These calculated values have been blurred a little, so none is exact.

Approximate r²SCAN diffusion activation energy for migration of the W_Ru–V_Ru pair in Ru: 5.10 eV.
The approximate r²SCAN diffusion activation energy for Re migration by the vacancy mechanism in Ni (Fm-3m, fcc, on Ni's site, paired with a vacancy of Ni) is 2.9 eV.
For migration of the Pd_Ni–V_Ni pair in Ni, the diffusion activation energy at the approximate r²SCAN level of theory is 2.90 eV.
The approximate r²SCAN functional places the diffusion activation energy for W migration by the vacancy mechanism in Pt (Fm-3m, fcc, on Pt's site, paired with a vacancy of Pt) at 3.3 eV.
